Rough figures, taken from calculations and perturbed at random.

The conduction offset (film less substrate) for YSF(10-10) (P6<sub>3</sub>/mmc) grown on ZnSe(110) (F-43m), according to approximate r2SCAN+rVV10 with HSE06 band edges, is 0.18 eV.
The approximate r2SCAN+rVV10 with HSE06 band edges result for the conduction offset (film less substrate) of BaTe<sub>2</sub>(112) (I4/mcm) grown on HgCdTe<sub>2</sub>(001) (P-4m2) [zincblende (100)] is about 1.29 eV.
With the approximate r2SCAN+rVV10 with HSE06 band edges functional, the conduction offset (film less substrate) for ZnSiN<sub>2</sub>(010) (Pna2<sub>1</sub>) grown on Ca<sub>2</sub>Ta<sub>2</sub>O<sub>7</sub>(100) (Fd-3m) works out to 0.3 eV.
What does approximate r2SCAN+rVV10 with HSE06 band edges give for the conduction offset (film less substrate) of CaPtO<sub>3</sub>(001) (Cmcm) grown on SiC<sub>2</sub>N<sub>4</sub>(100) (Pn-3m)? about -0.52 eV.
Approximate r2SCAN+rVV10 with HSE06 band edges predicts the conduction offset (film less substrate) for P-62m SrAs(10-10) on P3121 Te(10-10) to be -0.3 eV.
The conduction offset (film less substrate) for Al<sub>2</sub>O<sub>3</sub>(100) (C2/m) grown on CuAlTe<sub>2</sub>(103) (I-42d), according to approximate r2SCAN+rVV10 with HSE06 band edges, is about 1.16 eV.
[approximate r2SCAN+rVV10 with HSE06 band edges] The conduction offset (film less substrate) for Nb<sub>2</sub>O<sub>5</sub>(100) (C2/c) grown on Ba<sub>3</sub>V<sub>2</sub>O<sub>8</sub>(0001) (R-3m) is -2.0 eV.
The conduction offset (film less substrate) obtained with approximate r2SCAN+rVV10 with HSE06 band edges for BN(0001) (P6<sub>3</sub>/mmc) grown on CrN(100) (Fm-3m) is 2.1 eV.
For I4/mmm Cs2HgO2(101) on Cc Ga2Se3(010), the conduction offset (film less substrate) at the approximate r2SCAN+rVV10 with HSE06 band edges level of theory is about 1.54 eV.
We report the approximate r2SCAN+rVV10 with HSE06 band edges conduction offset (film less substrate) for F-43m BP(111)B on P63/mmc BN(0001) as about -2.58 eV.
This section concerns CdZnTe<sub>2</sub>(112) (P-4m2) [zincblende (110)] grown on Sr<sub>2</sub>In<sub>2</sub>O<sub>5</sub>(100) (Ima2), whose conduction offset (film less substrate) in approximate r2SCAN+rVV10 with HSE06 band edges is 0.60 eV.
For Pb<sub>2</sub>ZrTiO<sub>6</sub>(100) (I4mm) [perovskite (110)] grown on Si(100) (Fd-3m), the approximate r2SCAN+rVV10 with HSE06 band edges conduction offset (film less substrate) is 0.21 eV.
Next is PbTiO<sub>3</sub>(100) (P4mm) grown on BaTiO<sub>3</sub>(100) (Amm2), where approximate r2SCAN+rVV10 with HSE06 band edges puts the conduction offset (film less substrate) at about 0.12 eV.
